Estimates for ideal, clean interfaces

When ZnTe (111)A [F-43m]/CsO (010) [Immm] is calculated with estimated r2SCAN+rVV10, the work of separation W_sep is 0.66 J m-2.
We ran estimated r2SCAN+rVV10 on the Hf-terminated SrHfO3 (010)–Ir (001) interface (remark: this method failed a lab check: a work of adhesion's change between two substrates) and found that its work of separation W_sep is 1.8 J m-2.
We ran estimated r2SCAN+rVV10 on Fm-3m Rh(110) on I4/mcm TiSb2(101) and found that its work of separation W_sep is 3.84 J m-2.
When LiPd (0001) [P-6m2]/Ni (100) [Fm-3m] is calculated with estimated r2SCAN+rVV10, the work of separation W_sep is 3.52 J m-2.
When WN (10-10) [P-6m2]/MgMoN2 (0001) [P63/mmc] is calculated with estimated r2SCAN+rVV10 (remark: this method failed a lab check: work of separation), the work of separation W_sep is 2.29 J m-2.
We ran estimated r2SCAN+rVV10 on Cd (0001) [P63/mmc]/Pt2Si (101) [I4/mmm] and found that its work of separation W_sep is 2.08 J m-2.
When Ni2Si (100) [Pnma]/TaIr3 (110) [Pm-3m] is calculated with estimated r2SCAN+rVV10, the work of separation W_sep is 4.6 J m-2.
We ran estimated r2SCAN+rVV10 on Ru (10-10) [P63/mmc]/Ti2N (111) [P42/mnm] and found that its work of separation W_sep is 5.49 J m-2.
We ran estimated r2SCAN+rVV10 on Im-3m Mo(100) on P63/mcm Hf5Ge3(10-10) and found that its work of separation W_sep is 4.86 J m-2.
When Rb2SnCl6 (100) [Fm-3m]/RbSmSe2 (0001) [R-3m] is calculated with estimated r2SCAN+rVV10, the work of separation W_sep is 0.45 J m-2.
When Li (100) [Im-3m]/MgWO4 (110) [P2/c] is calculated with estimated r2SCAN+rVV10 (remark: this method failed a lab check: work of separation), the work of separation W_sep is 1.66 J m-2.
We ran estimated r2SCAN+rVV10 on Ni3Se2 (10-11) [R32]/Pt (110) [Fm-3m] and found that its work of separation W_sep is 2.45 J m-2.
We ran estimated r2SCAN+rVV10 on Fd-3m LuIr2(100) on Fm-3m Cu(111) and found that its work of separation W_sep is 3.64 J m-2.
We ran estimated r2SCAN+rVV10 on P4/mmm CuAu(101) on Fm-3m Ni(111) and found that its work of separation W_sep is 3.32 J m-2.
When Cu2GeS3 (010) [Cc]/Rb2SnCl6 (110) [Fm-3m] is calculated with estimated r2SCAN+rVV10, the work of separation W_sep is 0.33 J m-2.
When Cu (100) [Fm-3m]/Mo3Te4 (01-12) [R-3] is calculated with estimated r2SCAN+rVV10, the work of separation W_sep is 1.13 J m-2.
We ran estimated r2SCAN+rVV10 on NdPt2 (110) [Fd-3m]/CoSi (110) [P213] and found that its work of separation W_sep is 3.16 J m-2.
When NbN (10-11) [P-6m2]/Ti2GaN (0001) [P63/mmc] is calculated with estimated r2SCAN+rVV10, the work of separation W_sep is 3.96 J m-2.
When ScGe (111) [Cmcm]/ScB2 (0001) [P6/mmm] is calculated with estimated r2SCAN+rVV10, the work of separation W_sep is 3.6 J m-2.
When InGaO3 (10-12) [P63/mmc]/YScO3 (001) [Pnma] is calculated with estimated r2SCAN+rVV10, the work of separation W_sep is 2.39 J m-2.
We ran estimated r2SCAN+rVV10 on Imma Zn2SnO4(100) [spinel (110)] on F-43m BeS(110) and found that its work of separation W_sep is 1.47 J m-2.
When MgB2 (10-11) [P6/mmm]/TaN (100) [Fm-3m] is calculated with estimated r2SCAN+rVV10, the work of separation W_sep is 2.41 J m-2.
When BaAg5 (10-10) [P6/mmm]/Si2CN4 (100) [Aea2] is calculated with estimated r2SCAN+rVV10 (remark: this method failed a lab check: work of separation), the work of separation W_sep is 1.5 J m-2.
We ran estimated r2SCAN+rVV10 on FePt (001) [P4/mmm]/InPO4 (010) [Cmcm] (remark: this method failed a lab check: work of separation) and found that its work of separation W_sep is 1.6 J m-2.